Surrogate-model predictions

At the ML-estimated r²SCAN+rVV10 level, a cubic yttrium monoselenide (100)/titanium disilicide (010) [Fddd] stack shows a W_sep of 1.53 J/m².

According to ML-estimated r²SCAN+rVV10, a trigonal Sb2Te(0001)/cubic Sc4C3(110) stack (remark: this method failed a lab check: work of separation) has a W_sep of 2.26 J/m².

At the ML-estimated r²SCAN+rVV10 level, a cubic tantalum carbide (100)/hexagonal Mo2GaC(0001) stack shows a W_sep of 3.88 J/m².

According to ML-estimated r²SCAN+rVV10, Fm-3m ErSb(100) on P4132 Mo3Al2C(100) has a W_sep of 2.28 J/m².

At the ML-estimated r²SCAN+rVV10 level, a fcc lead(111)/hexagonal lanthanum(0001) stack shows a W_sep of 1.74 J/m².

At the ML-estimated r²SCAN+rVV10 level, a cubic cobalt monosilicide (110)/cubic strontium titanate (110) stack (remark: this method failed a lab check: work of separation) shows a W_sep of 1.27 J/m².

At the ML-estimated r²SCAN+rVV10 level, P-6m2 WC(10-10) on C2/m Ga4GeO8(001) (remark: this method failed a lab check: work of separation) shows a W_sep of 1.34 J/m².

According to ML-estimated r²SCAN+rVV10, a cubic lanthanum monosulfide (100)/orthorhombic SrN6(011) stack (remark: this method failed a lab check: work of separation) has a W_sep of 0.83 J/m².

According to ML-estimated r²SCAN+rVV10, a cubic titanium nickel tin (110)/half-Heusler niobium iron antimonide (110) stack has a W_sep of 4.58 J/m².

According to ML-estimated r²SCAN+rVV10, a hexagonal ruthenium(10-10)/orthorhombic SrSn(010) stack has a W_sep of 2.15 J/m².

According to ML-estimated r²SCAN+rVV10, Fd-3m Fe3O4(111) on Pmmn Cu3Al(100) has a W_sep of 2.31 J/m².

According to ML-estimated r²SCAN+rVV10, Pa-3 CuS2(110) on P21/m Nb2Se3(10-1) has a W_sep of 0.41 J/m².

According to ML-estimated r²SCAN+rVV10, P63/mmc Pt2Si3(0001) on R-3m RbLaS2(0001) (remark: this method failed a lab check: work of separation) has a W_sep of 0.3 J/m².

According to ML-estimated r²SCAN+rVV10, an orthorhombic ruthenium diantimonide (110)/rhombohedral gallium borate (10-11) stack has a W_sep of 0.53 J/m².

According to ML-estimated r²SCAN+rVV10, the brookite-type titanium dioxide (001)/cerium(001) interface (remark: this method failed a lab check: a work of adhesion's change between two substrates) has a W_sep of 2.38 J/m².

At the ML-estimated r²SCAN+rVV10 level, a trigonal Ni2In3(01-11)/rhombohedral Bi2Te2Se(0001) stack (remark: this method failed a lab check: work of separation) shows a W_sep of 0.61 J/m².